Estimates for ideal, clean interfaces

Fm-3m TiN(100) on I4/m Ba2CaWO6(110); ML-estimated r2SCAN+rVV10 (remark: this method failed a lab check: work of separation); ideal work of separation: 2.23 J/m²
Cmcm ScGe2(021) on Pm-3m FeCo(110); ML-estimated r2SCAN+rVV10; ideal work of separation: 3.11 J/m²
hexagonal Ta4AlC3(0001)/cubic HfW2(100) interface; ML-estimated r2SCAN+rVV10; ideal work of separation: 4.88 J/m²
orthorhombic Si2N2O(110)/rhombohedral LaAlO3(10-11) interface; ML-estimated r2SCAN+rVV10; ideal work of separation: 2.44 J/m²
Fm-3m ScB12(100) on C2/m CoGe(001); ML-estimated r2SCAN+rVV10; ideal work of separation: 3.96 J/m²
C15 YRh2(100)/tetragonal ZrO2(001) interface; ML-estimated r2SCAN+rVV10 (remark: this method failed a lab check: work of separation); ideal work of separation: 2.16 J/m²
NiAs-type RhTe(10-10)/cubic ScSe(100) interface; ML-estimated r2SCAN+rVV10; ideal work of separation: 1.13 J/m²
La(001) on Li2O(111) (antifluorite structure); ML-estimated r2SCAN+rVV10 (remark: this method failed a lab check: a work of adhesion's change between two substrates); ideal work of separation: 0.45 J/m²
R-3m Pt2Te3(0001) on Pm-3m ScAl3(111); ML-estimated r2SCAN+rVV10; ideal work of separation: 0.99 J/m²
cubic TiCoSb(110)/cubic ZnSe(110) interface; ML-estimated r2SCAN+rVV10; ideal work of separation: 1.94 J/m²
trigonal Ti2O(10-10)/orthorhombic SrCaGe(100) interface; ML-estimated r2SCAN+rVV10 (remark: this method failed a lab check: work of separation); ideal work of separation: 1.7 J/m²
cubic ScF3(110)/orthorhombic antiperovskite Ca3AsN(100) interface; ML-estimated r2SCAN+rVV10; ideal work of separation: 0.66 J/m²
Pm-3m TiTc(110) on Fm-3m Cu(110); ML-estimated r2SCAN+rVV10; ideal work of separation: 3.85 J/m²
TiN(001) on ZrSi(210) (FeB structure); ML-estimated r2SCAN+rVV10 (remark: this method has passed no lab check, and failed one on pairs that react); ideal work of separation: 1.72 J/m²
cubic LaMg2(111)/cubic LaPb3(111) interface; ML-estimated r2SCAN+rVV10; ideal work of separation: 1.66 J/m²
tetragonal Mn3Ga(001)/cubic GeTe(100) interface; ML-estimated r2SCAN+rVV10 (remark: this method failed a lab check: work of separation); ideal work of separation: 2.2 J/m²
fcc Co(100)/skutterudite CoSb3(110) interface; ML-estimated r2SCAN+rVV10 (remark: this method failed a lab check: work of separation); ideal work of separation: 2.89 J/m²
cubic ScS(100)/orthorhombic CrB(111) interface; ML-estimated r2SCAN+rVV10; ideal work of separation: 2 J/m²
hexagonal Mg(10-10)/tetragonal ZrH2(101) interface; ML-estimated r2SCAN+rVV10; ideal work of separation: 1.56 J/m²
Pm-3m RbGeI3(100) on F-43m BeTe(100); ML-estimated r2SCAN+rVV10; ideal work of separation: 0.69 J/m²
R-3m BaGeF6(01-12) on P21/c La2SiO5(10-1); ML-estimated r2SCAN+rVV10; ideal work of separation: 0.9 J/m²
Pnma SrY2O4(001) on P21/c HfO2(10-1); ML-estimated r2SCAN+rVV10; ideal work of separation: 1.61 J/m²
cubic PbTe(100)/orthorhombic Rb2PtS2(001) interface; ML-estimated r2SCAN+rVV10; ideal work of separation: 0.34 J/m²
TiO2(100) [P42/mnm]/cubic YNiBi(100) interface; ML-estimated r2SCAN+rVV10; ideal work of separation: 1.55 J/m²